Estimated by a model fitted to DFT

We ran estimated HSE06 on C on O's site next to interstitial O in α-quartz SiO2 (P3221) (remark: shallow levels aren't counted) and found that its (-/2-) thermodynamic transition level above the valence band edge is 6.69 eV.
When Be at the Al position adjacent to As at the N position in w-aluminum nitride is calculated with estimated HSE06 (remark: shallow levels aren't counted), the (0/-) thermodynamic transition level above the valence band edge is 2.29 eV.
When Re at the Ga position adjacent to Al at the Ga position in zinc-blende gallium phosphide (F-43m) is calculated with estimated HSE06 (remark: shallow levels aren't counted), the (0/-) thermodynamic transition level above the valence band edge is 1.88 eV.
When C at the O position adjacent to Be at the Zr position in monoclinic zirconia (P21/c) is calculated with surrogate HSE06 (remark: shallow levels aren't counted), the (0/4-) thermodynamic transition level above the valence band edge is 3.88 eV.
We ran ML-HSE06 on Zn at the Hf position adjacent to Si at the O position in ordered Hf0.5Zr0.5O2 (Pc) (ordered alloy structure) (remark: shallow levels aren't counted) and found that its (2+/0) thermodynamic transition level above the valence band edge is 3.39 eV.
When Mo at the Ga position adjacent to a Ga-on-O antisite in monoclinic gallium oxide is calculated with estimated HSE06 (remark: shallow levels aren't counted), the (3+/2+) thermodynamic transition level above the valence band edge is 1.9 eV.
We ran ML-predicted HSE06 on interstitial Li adjacent to Ti at the Hf position in o-hafnium oxide (Pca21) (remark: shallow levels aren't counted) and found that its (0/-) thermodynamic transition level above the valence band edge is 4.89 eV.
When Sn at the Al position adjacent to Se at the O position in α-alumina is calculated with ML-predicted HSE06 (remark: shallow levels aren't counted), the (2+/+) thermodynamic transition level above the valence band edge is 1.25 eV.
We ran estimated HSE06 on N on O's site next to Zn on Y's site in cubic Y2O3 (Ia-3) (remark: shallow levels aren't counted) and found that its (4+/3+) thermodynamic transition level above the valence band edge is 0.3 eV.
We ran estimated HSE06 on interstitial Fe adjacent to substitutional Si in carbon (Fd-3m) (remark: shallow levels aren't counted) and found that its (+/0) thermodynamic transition level above the valence band edge is 3.49 eV.
When Cu at the Zn position adjacent to Br at the O position in wurtzite zinc oxide (P63mc) is calculated with ML-HSE06 (remark: shallow levels aren't counted), the (+/0) thermodynamic transition level above the valence band edge is 2.15 eV.
When interstitial Fe adjacent to the O vacancy in rutile germanium dioxide is calculated with ML-HSE06 (remark: shallow levels aren't counted), the (4+/3+) thermodynamic transition level above the valence band edge is 1.17 eV.
When interstitial H adjacent to Be at the Si position in zirconium silicate (I41/amd) is calculated with ML-estimated HSE06 (remark: shallow levels aren't counted), the (+/0) thermodynamic transition level above the valence band edge is 1.07 eV.
We ran ML-predicted HSE06 on interstitial K adjacent to substitutional Pd in c-silicon (remark: shallow levels aren't counted) and found that its (+/0) thermodynamic transition level above the valence band edge is 0.54 eV.
When a vacancy of Ti next to interstitial Co in rutile TiO2 (P42/mnm) is calculated with surrogate HSE06 (remark: shallow levels aren't counted), the (-/2-) thermodynamic transition level above the valence band edge is 1.43 eV.
When Sn at the Al position adjacent to Nb at the La position in rhombohedral perovskite lanthanum aluminate is calculated with ML-HSE06 (remark: shallow levels aren't counted), the (+/0) thermodynamic transition level above the valence band edge is 4.74 eV.